Values estimated by a neural network for materials that may not exist (not simulated directly)

compound & method & remark & density [g cm⁻³] \\
\hline
amorphous nickel-iron-phosphorus (51 at.% Ni, 39 at.% Fe and 10 at.% P) & ML-DFT-r2SCAN & a learned potential made the glass & 8.0 \\
non-crystalline Ta₁₇.₄Bi₁₀.₆Ti₄.₂O₆₇.₈ & ML-r2SCAN+rVV10 & a learned potential made the glass & 7.8 \\
amorphous cobalt-boron (62 at.% Co and 38 at.% B) & ML-DFT-r2SCAN & a learned potential made the glass & 7.8 \\
amorphous HfO$_2$-TiO$_2$-Nb$_2$O$_5$ (molar ratio 78.5:16.8:4.7) & ML-r2SCAN+rVV10 & a learned potential made the glass & 8.2 \\